Estimates, from a fitted model

# ML-estimated elastic constant C12 [GPa]; ML-estimated Debye θ [K]
Zn₂SiS₄, 39.5, 340
SrRbF₃ (space group Pm3̄m), 20.5, 296
AgPrH₄, 40.2, 322
W₃Pb, 138, 279
Ni₀.₄₀₈Co₀.₆₁₂S₂, 56, 438
Ti₀.₂Ta₀.₈, 138, 248
Cs₀.₁Rb₀.₉I, 4.12, 109
Sb₀.₄Sn₀.₆, 33.4, 201
Pr₃Rb₃N₄, 31.3, 211
Fe₀.₁₃Co₀.₈₇, 156, 443
SmZrCrI3, 18.4, 161
Ti0.97Sc0.03 (space group Im-3m), 84, 364
Mn₀.₉₈Mg₀.₀₀₉₇Fe₀.₀₀₀₃Cu₀.₀₁CO₃, 97, 522
ErRb₂KBr₆, 8.4, 135
NiIF, 31.9, 197
RhCoCr, 158, 469